Rough figures, taken from calculations and perturbed at random

4H-silicon carbide (space group P6$_{3}$mc), O-Mg pair (O$_\text{i}$–Mg$_\text{Si}$) by approximate HSE06 hybrid DFT → transition level above valence band (0/-1) 1.07 eV
cubic diamond (carbon), Ge-Al pair (Ge$_\text{C}$–Al$_\text{C}$) by approximate HSE06 hybrid DFT → binding energy (positive if they attract) (Fermi level at the conduction band's bottom) -3.31 eV
hafnium oxide (space group Pca2$_{1}$), migration of the Ag interstitial, polar orthorhombic, q=+1 by approximate r2SCAN meta-GGA → migration barrier (along [0 0 1]) 1.66 eV
wurtzite gallium nitride (space group P6$_{3}$mc), Fe-C pair (Fe$_\text{Ga}$–C$_\text{N}$) by approximate HSE06 hybrid DFT → binding energy (positive if they attract) (C_N(-1) + Fe_Ga(0) → C_N–Fe_Ga(-1)) 0 eV
Al2O3 (space group R-3c), C migration by the interstitial mechanism, corundum, charge +4 by approximate HSE06 hybrid DFT (remark: r2SCAN's barrier changed by +0.65 eV from the smaller supercell to the larger, so it may not be converged in the cell's size) → migration barrier (in all three dimensions) 4.29 eV
diamond cubic silicon, Pt-Al pair (Pt$_\text{Si}$–Al$_\text{Si}$) by approximate HSE06 hybrid DFT → binding energy (positive if they attract) (Al_Si(-1) + Pt_Si(+2) → Al_Si–Pt_Si(+1)) 1.22 eV
monoclinic zirconia, Ti-Mg pair (Ti$_\text{Zr}$–Mg$_\text{Zr}$) by approximate HSE06 hybrid DFT → binding energy (positive if they attract) (Fermi level at the conduction band's bottom) -0.5 eV
α-quartz silica (space group P3$_{2}$21), K-C pair (K$_\text{i}$–C$_\text{O}$) by approximate HSE06 hybrid DFT (remark: C_O–K_i(+2) may not be converged) → transition level above valence band (+2/+1) 1.93 eV
bixbyite indium oxide (space group Ia$\bar{3}$), vacancy-Zn pair (V$_\text{In}$–Zn$_\text{In}$) by approximate HSE06 hybrid DFT (remark: the host may rearrange around Zn_In–v_In(0)) → transition level above valence band (0/-1) 1.44 eV
wurtzite aluminum nitride, Si-Li pair (Si$_\text{Al}$–Li$_\text{Al}$) by approximate HSE06 hybrid DFT → binding energy (positive if they attract) (between neutral defects) 4.84 eV
wurtzite zinc oxide (space group P6$_{3}$mc), S-Ag pair (S$_\text{O}$–Ag$_\text{Zn}$) by approximate HSE06 hybrid DFT (remark: Ag_Zn–S_O(+5) can rearrange into a lower defect; Ag_Zn–S_O(+5) has rearranged away from the named sites; the host may rearrange around Ag_Zn–S_O(+5); Ag_Zn–S_O(+5) may not be converged) → transition level above valence band (+5/+3) 0.96 eV
sinoite (disilicon dinitride oxide), vacancy-vacancy pair (V$_\text{Si}$–V$_\text{N}$) by approximate HSE06 hybrid DFT (remark: v_N–v_Si(-2) can rearrange into a lower defect; v_N–v_Si(-3) can rearrange into a lower defect; v_N–v_Si(-3) may not be converged; v_N–v_Si can rearrange into a lower defect) → transition level above valence band (-2/-3) 3.63 eV
beta-Si3N4 (space group P63/m), Si vacancy by approximate HSE06 hybrid DFT (remark: v_Si can rearrange into a lower defect) → transition level above valence band (0/-1) 0.96 eV
diamond-cubic germanium (space group Fd$\bar{3}$m), Ga-C pair (Ga$_\text{Ge}$–C$_\text{Ge}$) by approximate HSE06 hybrid DFT → binding energy (positive if they attract) (C_Ge(0) + Ga_Ge(-1) → C_Ge–Ga_Ge(-1)) -0.17 eV
InGaZnO4 (space group P2/m), vacancy of Ga next to interstitial H, an ordered alloy by approximate HSE06 hybrid DFT (remark: the host may rearrange around v_Ga–H_i(+1)) → transition level below conduction band (+1/-2) 1.49 eV